| Formula | Symmetry | Case | Method | Remark | Result |
|---|---|---|---|---|---|
| ZnCu$_{2}$Ho$_{3}$ | P4/mmm | Zn–Cu antisite pair, charge: 0 | ML-r²SCAN | - | formation energy of a close antisite pair 0.04 eV |
| I4$_{1}$md NbAs(001)/Fm$\bar{3}$m PbSe(100) stack | - | - | ML-r2SCAN+rVV10 with HSE06 band edges | this method failed a lab check | electron barrier height 0.06 eV |
| La2Sb | Pbam | - | ML-r²SCAN | - | bulk modulus B$_{0}$ 48.4 GPa |
| bilayer CoSe | - | - | ML-r2SCAN+rVV10 | this method failed a lab check | interfacial work of separation 0.380 J m⁻² |
| CaCsPS$_{4}$ | P2$_{1}$/m | - | ML-r2SCAN+rVV10 | - | shear modulus 10.3 GPa |
| MgK$_{2}$GeS$_{4}$ | Fddd | - | ML-r2SCAN+rVV10 | - | estimated band gap 3.13 eV |
| Rh$_{3}$AlCo$_{2}$S$_{8}$ | P4$_{3}$32 | Rh$_\text{Co}$ defect | ML-r2SCAN+rVV10 with HSE06 band edges | further charges may be stable | trap level E$_{t}$ − E$_{v}$ (1+/0) 0.77 eV |
| Zn(0001)/zabuyelite-structured Li$_{2}$CO$_{3}$(001) interface | - | - | ML-r2SCAN+rVV10 with HSE06 band edges | - | electron barrier height 3.57 eV |
| GaGe3N5 | P63/mmc | (10-11) surface | ML-r2SCAN+rVV10 | - | VBM depth below vacuum 5.64 eV |
| a-SiO$_{2}$/(Cs,Eu)O$_{x}$/a-HfO$_{2}$ (Cs:Eu = 75:25 in the interlayer) | - | - | ML-r²SCAN | a learned potential made the glass; this method failed a lab check; the HfO2 is largely crystalline | threshold voltage shift -1.865 V |
| In$_{4}$Cs$_{2}$O$_{7}$(010) surface | P2$_{1}$/c | - | ML-r²SCAN | - | VBM depth below vacuum 4.52 eV |
| Co$_{16}$Ta$_{6}$Si$_{7}$ | Fm$\bar{3}$m | - | ML-r²SCAN | - | plasma frequency ω$_{p}$ 1.59 eV |
| Ca$_{0.5}$Pb$_{0.5}$TiO$_{3}$/BaSnO$_{3}$ heterojunction, coherently strained to (001)-oriented PrScO$_{3}$ | - | - | an ML model of a dielectric-dependent hybrid + spin-orbit coupling | this method failed a lab check | conduction band lineup (BaSnO$_{3}$ measured from Ca$_{0.5}$Pb$_{0.5}$TiO$_{3}$) -0.59 eV |
| Na6Ca2V3H15Pt2 | Cmcm | (100) surface | ML-r2SCAN+rVV10 | - | VBM depth below vacuum 2.95 eV |
| CoAlB | F-43m | (110) surface | ML-r²SCAN | - | work function Φ 4.60 eV |
| Al$_{3}$O$_{3}$N | R$\bar{3}$m | C$_\text{O}$ defect | ML-r2SCAN with HSE06 band edges | further charges may be stable | trap level E$_{t}$ − E$_{v}$ (0/1-) 2.42 eV |